ML estimates for materials that may not exist:

When Mg5Si8O21 (space group C2/c) is calculated with ML-r2SCAN, the E_CB2 − E_CB1 is 1.10 eV.
When Ca3Zn6Sb3I3Br2Cl4 (space group C2/m) is calculated with ML-r2SCAN+rVV10, the E_CB2 − E_CB1 is 0.35 eV.